ML-r²SCAN predicts that a (0001)-oriented surface of AlZn$_8$Ca$_3$ (#160) has a surface energy of 0.79 J/m2. ML-r²SCAN predicts that TiHf$_2$SiO$_8$ (#82) has an electronic permittivity of 4.72. ML-PBEsol + SOC predicts that Ti$_3$Te (#223) has a phonon-limited resistivity at 300 K of 94 μΩ cm. ML-r²SCAN gives BiGa$_2$HgAl$_4$ (#139) a bulk modulus of 61 GPa. ML-r²SCAN+rVV10 predicts that the Cu (001)/C54-type TiSi$_2$ (010) interface (remark: this method failed a lab check) has a work of separation of 3.13 J/m². ML-r²SCAN predicts that the (20-21) surface of YNi6Al4 (P-6m2) has an adsorption energy of OH by r2SCAN of -1.78 eV. ML-r²SCAN predicts that the V$_\text{Mn}$[0] defect in Rh$_2$MnS$_4$ (#225) (manganese-rich environment) has a formation energy of 3.08 eV. ML-r²SCAN+rVV10 with HSE06 band edges gives SrGeO$_3$ (10$\bar{1}$) on BaGeF$_6$ (10$\bar{1}$0), lattice match 2 a valence offset (film less substrate) of 2.81 eV. ML-r²SCAN+U predicts that a (031)-oriented surface of AlFeF$_5$ (#71) has a surface energy of 0.68 J/m2. ML-HSE06 predicts that GdSO$_5$H (#57) has a predicted band gap of 7.21 eV. ML-HSE06 + SOC gives the InP/Zn$_{0.75}$Mg$_{0.25}$S$_{0.5}$Se$_{0.5}$ heterojunction, pseudomorphic on MgS$_{0.6875}$Se$_{0.3125}$(110) (remark: this method failed a lab check) a hole barrier from the first layer into the second of 1.02 eV. ML-r²SCAN gives TiCa$_2$O$_4$ (#55) (remark: without LO-TO splitting) a highest zone-center phonon frequency of 665 cm-1. ML-r²SCAN+rVV10 gives C$_8$H$_{14}$AtNO$_2$Si (#4) a formation energy of -0.30 eV/atom. ML-r²SCAN gives the a-SiO$_2$/a-HfO$_2$ heterostructure with a ternary oxide interlayer of 75 cation% Sn and 25 cation% Ti (remark: a learned potential made the glass; this method failed a lab check; the HfO2 is largely crystalline) a threshold shift of -0.071 V. ML-r²SCAN predicts that Y2CdSn2 (P4/mbm) has a plasma frequency of 2.81 eV. an ML model of a learned potential gives SiO$_2$–Al$_2$O$_3$–Ta$_2$O$_5$ glass (74.2 mol% SiO$_2$, 17 mol% Al$_2$O$_3$, 8.8 mol% Ta$_2$O$_5$) a density of 3.01 g/cm³.